Rough figures, taken from calculations and perturbed at random

Y2O3 [Ia-3], interstitial titanium diffusion, bixbyite, charge +4 / approximate r2SCAN (remark: r2SCAN's barrier changed by -0.51 eV from the smaller supercell to the larger, so it may not be converged in the cell's size) / migration barrier (in all three dimensions): 1.49 eV
Hf0.5Zr0.5O2 in hafnia's polar orthorhombic form, with Hf and Zr in alternate (001) planes, S_i with charge +2 / approximate r2SCAN / activation energy for migration (along [1 0 0]): 1.73 eV
rhombohedral LaAlO3, +3 state of substitutional F on the O sublattice diffusing with a O vacancy / approximate r2SCAN (remark: The guest and the vacancy have formal charges of one sign, so they may repel, and be kept together only by the definition) / rate-limiting migration barrier (in all three dimensions): 0.72 eV
ZrO2, Al in interstitial configuration carrying total charge +3, tetragonal / approximate r2SCAN (remark: 1 of the search's elastic bands or relaxations gave no result, which could hide a lower path; The r2SCAN search in 96 sites also met a path whose top is at only about 2.1 eV) / long-range migration barrier (within the (0 0 1) plane): 2.85 eV
InGaAs2 [P-4m2], interstitial N atoms in the 0 charge state, ordered zinc-blende, unpaired electrons: 1 / approximate r2SCAN (remark: In r2SCAN, at the highest saddle, a mostly filled level lies 0.45 eV above the host's conduction edge, so with that method's gap the defect may not hold this charge there) / kinetic barrier to long-range diffusion (within the (0 0 1) plane): 0.85 eV
Al2O3, interstitial N atom [+3], corundum / approximate r2SCAN (remark: r2SCAN's barrier changed by +0.36 eV from the smaller supercell to the larger, so it may not be converged in the cell's size) / migration enthalpy (in all three dimensions): 3.28 eV
GeO2 [P42/mnm], vanadium migration by the interstitial mechanism, rutile, charge +3, unpaired electrons: 2 / approximate HSE06 / migration energy barrier along the [0 0 1] direction: 0.95 eV
bulk 2H-WS2, mobile interstitial Cr, q = +1, unpaired electrons: 5 / approximate HSE06 / kinetic barrier to long-range diffusion (within the (0 0 1) plane): 0.39 eV
SnO2, Cl_i, q = +1, rutile / approximate HSE06 / migration enthalpy (along [0 0 1]): 0.9 eV
YF3 [Pnma], Ru migration by the interstitial mechanism, orthorhombic, charge +1, unpaired electrons: 1 / approximate r2SCAN / diffusion barrier (along [0 1 0]): 1.64 eV
wurtzite BeO, S in interstitial configuration [+2] / approximate r2SCAN / rate-limiting migration barrier (along [1 1 0]): 0.8 eV
TaC [Fm-3m], Ge migration by the vacancy mechanism, rock-salt, on Ta's site, paired with a vacancy of Ta / approximate r2SCAN (remark: The lowest form has the vacancy as far from the guest as the definition allows, so they may repel, and be kept together only by the definition) / diffusion barrier (in all three dimensions): 4.57 eV